Estimated by a model fitted to DFT

Co (0001) coating on ZrN (110) by ML-predicted r²SCAN+rVV10 (remark: this method has passed no lab check, and failed one on pairs that react) -> interfacial cleavage energy 3.39 J/m²
Fm-3m ThN(100) on I-42d MgGeAs2(100) by ML-predicted r²SCAN+rVV10 (remark: this method failed a lab check: work of separation) -> work of separation (WoS) 1.82 J/m²
NiSi (001) [Pnma]/Nb2AlC (10-10) [P63/mmc] stack by ML-predicted r²SCAN+rVV10 -> work of separation (WoS) 2.73 J/m²
Pm-3m YbIn(110) on Cmcm InVO4(011) by ML-predicted r²SCAN+rVV10 (remark: this method failed a lab check: work of separation) -> work of separation (WoS) 2.16 J/m²
In (110) [I4/mmm]/Co2AlSi2 (11-20) [P-3m1] stack by ML-predicted r²SCAN+rVV10 -> work of separation (WoS) 1.71 J/m²
CoAl (110) coating on NbN (001) by ML-predicted r²SCAN+rVV10 (remark: this method has passed no lab check, and failed one on pairs that react) -> interfacial cleavage energy 2.59 J/m²
PtSb (10-10) [P63/mmc]/TaSe3 (001) [P21/m] stack by ML-predicted r²SCAN+rVV10 -> work of separation (WoS) 0.49 J/m²
K(110) on TiSi2(001) (C49 structure) by ML-predicted r²SCAN+rVV10 (remark: this method has passed no lab check, and failed one on pairs that react) -> interfacial cleavage energy 0.8 J/m²